- AgGaV4O8 (R3m): ML-r2SCAN μ_0M_s 0.005 T
- ZnGa6Si3Bi3 (Immm): ML-r2SCAN luminous transmittance T_lum for a 10 nm thin film 12.1 %
- Ce8Y3ScU4S24 (Immm): ML-r2SCAN lowest Drude plasma frequency 0.22 eV
- C11H20PPd (P-1): ML-r2SCAN+rVV10 DOS effective mass m_d* of the conduction band 5.8 m_e
- Ba2Sr2Zn8GaSn (P2_1/m): ML-r2SCAN density of states at the Fermi level 0.461 per eV per atom
- URuBi (P-62m): ML-r2SCAN density of states at the Fermi level 0.696 per eV per atom
- TiZn3Sn4Ir4Pd4 (P6/mmm): ML-r2SCAN product of electrical resistivity ρ and carrier mean free path λ 17.7 ×10⁻¹⁶ Ω m²
- CaSc4In2P4Au4O (R-3m): ML-r2SCAN Drude plasma energy (maximum over directions) 3.41 eV
- Fm-3m Ar(100) on F-43m SiGe(110): ML-r2SCAN+rVV10 interfacial dipole -0.18 eV
- NaAsF4 (P21/c): ML-r2SCAN+rVV10 and r2SCAN ν of the strongest IR band 488 cm^-1
- FeIr2Pd (R-3m): ML-r2SCAN real dielectric function ε_1(633 nm) -21.0
- SrGa2Br6 (R3): ML-vdW-DF-cx mass per unit volume 3.82 g/cc